# Machine-learning estimates for real and hypothetical materials

ML-r2SCAN+rVV10 predicts that Sc₄Ge₃ in I4̄3d has an atomisation energy per atom of 5.10 eV/atom.
ML-r2SCAN with HSE06 band edges predicts that a Cr vacancy (V_{Cr}) in CrSc₆O₁₂ in R3̄ (defect formation energy minimized over growth conditions) (remark: further charges may be stable) has a defect formation energy at the valence band maximum (q = +2) of 4.12 eV.
ML-r2SCANh gives TlNiSb3O7 in Cmme a volume per atom of 16.8 A^3/atom.
ML-DFT-r2SCAN predicts that Fe5Pt2 in Pmna has a reflectivity (450 nm) of 53.6 %.